CsNa2TaO4 (space group I-42m) | ML-r2SCAN with spin–orbit coupling | r2SCAN gap with the coupling 4.66 eV
BPTeSe₃ (space group P1, No. 1) | ML-r2SCAN with spin–orbit coupling | r2SCAN gap with the coupling 0.83 eV
Ba2Ta2O7 (space group C2/m) | ML-r2SCAN with spin–orbit coupling | r2SCAN gap with the coupling 4.78 eV
BaAgAuF₆ (space group C2, No. 5) | ML-r2SCAN with spin–orbit coupling | r2SCAN gap with the coupling 0.64 eV
SnP₄WSe₇O₄ (space group R3m, No. 160) | ML-r2SCAN with spin–orbit coupling | r2SCAN gap with the coupling 0.81 eV
KScBr₄ (space group P2/c, No. 13) | ML-r2SCAN with spin–orbit coupling | r2SCAN gap with the coupling 3.39 eV
Be₅Al₂Si₂Sb₄P₄ (space group P1̄, No. 2) | ML-r2SCAN with spin–orbit coupling | r2SCAN gap with the coupling 0.79 eV
Zr₂FeNiSb₂ (space group I4̄2d, No. 122) | ML-r2SCAN with spin–orbit coupling | r2SCAN gap with the coupling 0.87 eV
CsHgTeO₃ (space group Pmc2₁, No. 26) | ML-r2SCAN with spin–orbit coupling | r2SCAN gap with the coupling 2.57 eV
NbPW₃O₁₄ (space group Pca2₁, No. 29) | ML-r2SCAN with spin–orbit coupling | r2SCAN gap with the coupling 2.20 eV
ordered Sr₀.₅Ca₀.₅Mn₂SnSe₄ (space group P1̄, No. 2) | ML-r2SCAN with spin–orbit coupling | r2SCAN gap with the coupling 1.25 eV
C8HCl4O2K (space group P21/c) | ML-r2SCAN with spin–orbit coupling | r2SCAN gap with the coupling 2.85 eV
KAl₈Tl₇Cl₁₆F₁₆ (space group C2/c, No. 15) | ML-r2SCAN with spin–orbit coupling | r2SCAN gap with the coupling 4.51 eV
Lu₄Hf₃Sb₂S₁₂O₃ (space group C2/c, No. 15) | ML-r2SCAN with spin–orbit coupling | r2SCAN gap with the coupling 1.60 eV
Fr2Li4PbO5 (space group P2) | ML-r2SCAN with spin–orbit coupling | r2SCAN gap with the coupling 2.02 eV
HgInAlTeSe₃ (space group P1, No. 1) | ML-r2SCAN with spin–orbit coupling | r2SCAN gap with the coupling 1.22 eV
Ca₂InAsO₆ (space group Fm3̄m, No. 225) | ML-r2SCAN with spin–orbit coupling | r2SCAN gap with the coupling 2.16 eV
ordered Cs₁.₂K₀.₈HgSe₂ (space group Ibam, No. 72) | ML-r2SCAN with spin–orbit coupling | r2SCAN gap with the coupling 1.81 eV
Ca₃Dy₂Ge₃O₁₂ garnet | ML-r2SCAN with spin–orbit coupling (remark: 4f levels left out) | r2SCAN gap with the coupling 4.18 eV
Ti₂Ni₂AlBi (space group I4̄2d, No. 122) | ML-r2SCAN with spin–orbit coupling | r2SCAN gap with the coupling 0.56 eV
Li₂BaSnSe₄ (space group I4̄2m, No. 121) | ML-r2SCAN with spin–orbit coupling | r2SCAN gap with the coupling 2.02 eV
RbGaO₂ (space group Pbca, No. 61) | ML-r2SCAN with spin–orbit coupling | r2SCAN gap with the coupling 3.78 eV
Ag2SeCl6 (space group P-31m) | ML-r2SCAN with spin–orbit coupling | r2SCAN gap with the coupling 2.05 eV
Y₅AgTe₈ (space group I4̄, No. 82) | ML-r2SCAN with spin–orbit coupling | r2SCAN gap with the coupling 1.00 eV
(C₆H₈N₂)(C₆P₂F₄) (space group P1̄, No. 2) | ML-r2SCAN with spin–orbit coupling | r2SCAN gap with the coupling 3.34 eV
Rb₂UF₈ (space group Imm2, No. 44) | ML-r2SCAN with spin–orbit coupling | r2SCAN gap with the coupling 2.74 eV
Sr₁₈Ag₂₂Se₂N₉Cl₁₅ (space group R3, No. 146) | ML-r2SCAN with spin–orbit coupling | r2SCAN gap with the coupling 0.56 eV
Mn12Ga3BiS9O6 (space group R3m) | ML-r2SCAN with spin–orbit coupling | r2SCAN gap with the coupling 0.63 eV
S14H18I2Sb2P2 (space group P21) | ML-r2SCAN with spin–orbit coupling | r2SCAN gap with the coupling 2.62 eV
CuMgPtO₄ (space group Imma, No. 74) | ML-r2SCAN with spin–orbit coupling | r2SCAN gap with the coupling 0.88 eV
K₂LaNb₅O₁₅ (space group Cmmm, No. 65) | ML-r2SCAN with spin–orbit coupling | r2SCAN gap with the coupling 2.24 eV
KRu2O3 (space group R-3m) | ML-r2SCAN with spin–orbit coupling | r2SCAN gap with the coupling 0.33 eV